Formula & Functional & Remark & Conduction band offset (CBO, the insulator minus the semiconductor) [eV] \\
\hline
amorphous P0.6Sc0.4O2.1 on 4H-SiC & ML-r²SCAN with hybrid band edges & a learned potential made the glass; this method failed a lab check & 3.09 \\
4H-SiC–a-Si0.9Cl0.1O1.95 interface & ML-r²SCAN with hybrid band edges & a learned potential made the glass; this method failed a lab check & 3.17 \\
monolayer MoSe2–a-Zn0.6Er0.4O1.2 interface & ML-r²SCAN with hybrid band edges & a learned potential made the glass; this method failed a lab check; 4f levels left out & 1.31 \\
InP–a-Ti0.7Al0.3O1.85 interface & ML-r²SCAN with hybrid band edges & a learned potential made the glass; this method failed a lab check & 1.49 \\
monolayer WS2–a-AlBO3 interface & ML-r²SCAN with hybrid band edges & a learned potential made the glass; this method failed a lab check & 2.40 \\
3C-SiC–a-Al0.6Ga0.4O1.5 interface & ML-r²SCAN with hybrid band edges & a learned potential made the glass; this method failed a lab check & 1.15 \\
amorphous Ga2Ti2O7 on InAlAs2 & ML-r²SCAN with hybrid band edges & a learned potential made the glass; this method failed a lab check & 0.71 \\
monolayer WSe2–a-Al0.6Ti0.4O1.7 interface & ML-r²SCAN with hybrid band edges & a learned potential made the glass; this method failed a lab check & 0.36 \\
4H-SiC–a-Al0.6Ge0.4O1.7 interface & ML-r²SCAN with hybrid band edges & a learned potential made the glass; this method failed a lab check & 0.40 \\
GaN–a-Ga0.6Zr0.4O1.24N0.31 interface & ML-r²SCAN with hybrid band edges & a learned potential made the glass; this method failed a lab check & 0.91 \\
amorphous Tb0.5Si0.5O1.5N0.17 on SiGe & ML-r²SCAN with hybrid band edges & a learned potential made the glass; this method failed a lab check; 4f levels left out & 2.56 \\
Ge–a-Mg0.5Ti0.5O1.29N0.14 interface & ML-r²SCAN with hybrid band edges & a learned potential made the glass; this method failed a lab check & 1.65 \\
4H-SiC–a-La0.8Zr0.2O1.37N0.15 interface & ML-r²SCAN with hybrid band edges & a learned potential made the glass; this method failed a lab check & 0.17 \\
GaN–a-Zr0.6Si0.4O1.71N0.19 interface & ML-r²SCAN with hybrid band edges & a learned potential made the glass; this method failed a lab check & 1.96 \\
GaSb–a-Mg0.9Hf0.1O1.1 interface & ML-r²SCAN with hybrid band edges & a learned potential made the glass; this method failed a lab check & 1.98 \\
amorphous Nd2O3 on SiGe & ML-r²SCAN with hybrid band edges & a learned potential made the glass; this method failed a lab check; 4f levels left out & 1.91 \\
GaAs–a-HfO1.71N0.19 interface & ML-r²SCAN with hybrid band edges & a learned potential made the glass; this method failed a lab check & 1.85 \\
SiGe–a-Zr0.7Sr0.3O1.7 interface & ML-r²SCAN with hybrid band edges & a learned potential made the glass; this method failed a lab check & 1.87 \\
Ge–a-Be0.9Hf0.1O1.1 interface & ML-r²SCAN with hybrid band edges & a learned potential made the glass; this method failed a lab check & 3.78 \\
amorphous Ba0.7Al0.3O1.15 on Si & ML-r²SCAN with hybrid band edges & a learned potential made the glass; this method failed a lab check & 1.37 \\
amorphous Si0.9Sc0.1O1.95 on InGaP2 & ML-r²SCAN with hybrid band edges & a learned potential made the glass; this method failed a lab check & 3.85 \\
monolayer MoTe2–a-ScTaO4 interface & ML-r²SCAN with hybrid band edges & a learned potential made the glass; this method failed a lab check & 1.19 \\
4H-SiC–a-Y0.9B0.1O1.29N0.14 interface & ML-r²SCAN with hybrid band edges & a learned potential made the glass; this method failed a lab check & 0.13 \\
Ga2AsSb–a-Si0.7Ta0.3O2.15 interface & ML-r²SCAN with hybrid band edges & a learned potential made the glass; this method failed a lab check & 2.56 \\